Approximate values from a learned model for known or invented materials (not simulated directly).

Compound	Symmetry	Case	Method	Result
NiY4OS6	P3	-	ML-r2SCAN	me* 11 mₑ
CuAl3Se5	P1	(010) surface	ML-r2SCAN	specific surface energy 0.5 J m-2